Machine-learning estimates, not calculations

According to surrogate r2SCAN+rVV10, Pm-3m RuAl(110) on Pm-3m TiTc(110) has a work of separation of 5.61 J/m².
At the surrogate r2SCAN+rVV10 level, ZrRh3(110) (Pm-3m) on top of ZnS(110) (F-43m) (remark: this method failed a lab check: work of separation) shows a work of separation of 2.4 J/m².
According to surrogate r2SCAN+rVV10, Hf3AlN(001) (Cmcm) on top of NiPS3(001) (C2/m) (remark: this method failed a lab check: work of separation) has a work of separation of 2.64 J/m².
According to surrogate r2SCAN+rVV10, Ti3O(10-10) (P-31c) on top of SiO2(10-10) (P3221) (remark: this method failed a lab check: work of separation) has a work of separation of 3.88 J/m².
According to surrogate r2SCAN+rVV10, TeO2(101) (P41212) on top of Ca3PN(100) (Pm-3m) has a work of separation of 2.27 J/m².
At the surrogate r2SCAN+rVV10 level, TiAl3(001) (I4/mmm) on top of ZrAl3(001) (I4/mmm) shows a work of separation of 4.15 J/m².
According to surrogate r2SCAN+rVV10, Si3Ge(210) (P-4m2) [diamond structure (310)] on top of GeO2(100) (P42/mnm) has a work of separation of 1.18 J/m².
According to surrogate r2SCAN+rVV10, BaSiO3(001) (P212121) on top of ZnIn2Te4(001) (I-4) has a work of separation of 0.59 J/m².
At the surrogate r2SCAN+rVV10 level, ZnCr2O4(100) (Fd-3m) on top of PtGeSe(010) (Pca21) shows a work of separation of 1.26 J/m².
According to surrogate r2SCAN+rVV10, Zr5Te6(11-20) (P-3m1) on top of CuAlTe2(110) (I-42d) (remark: this method failed a lab check: work of separation) has a work of separation of 0.83 J/m².
At the surrogate r2SCAN+rVV10 level, ZrSi(001) (Cmcm) on top of W2B(101) (I4/mcm) shows a work of separation of 4.59 J/m².
According to surrogate r2SCAN+rVV10, LiF(100) (Fm-3m) on top of PtGeSe(100) (Pca21) has a work of separation of 0.38 J/m².
According to surrogate r2SCAN+rVV10, Ir(110) (Fm-3m) on top of Pt3Ge(101) (I4/mcm) has a work of separation of 4.21 J/m².
At the surrogate r2SCAN+rVV10 level, I4/mcm CoSn2(110) on Pbcn AlTaO4(010) (remark: this method failed a lab check: work of separation) shows a work of separation of 0.61 J/m².
At the surrogate r2SCAN+rVV10 level, Cu(111) on VC(001) (rock salt structure) (remark: this method has passed no lab check, and failed one on pairs that react) shows a work of separation of 2.45 J/m².
According to surrogate r2SCAN+rVV10, VNi3(001) (I4/mmm) on top of NiSi(001) (Pnma) has a work of separation of 4.42 J/m².